Surrogate-model predictions

{"formula": "m-ZrO2", "case": "defect pair of a Zr vacancy and a Si atom occupying an O lattice site", "xc": "ML-predicted HSE06", "E_b for Si(O)⁺⁶ + V(Zr)⁻² ⇌ (Si(O)-V(Zr))⁺⁴ (> 0 is attractive) [eV]": 7.33}
{"formula": "monoclinic HfO2", "sg": "P21/c, monoclinic", "case": "defect pair of Li at an interstitial site and an Y atom occupying a Hf lattice site", "xc": "ML-predicted HSE06", "E_b for neutral pair from neutral constituents (> 0 is attractive) [eV]": 5.28}
{"formula": "α-Al2O3", "sg": "R-3c, rhombohedral", "case": "defect pair of F at an interstitial site and a Ti atom occupying an Al lattice site", "xc": "surrogate HSE06", "E_b for neutral pair from neutral constituents (> 0 is attractive) [eV]": 3.3}
{"formula": "diamond-cubic Ge", "case": "defect pair of H at an interstitial site and Cu at an interstitial site", "xc": "ML-predicted HSE06", "E_b for Cu(i)⁺¹ + H(i)⁻¹ ⇌ (Cu(i)-H(i))⁰ (> 0 is attractive) [eV]": 1}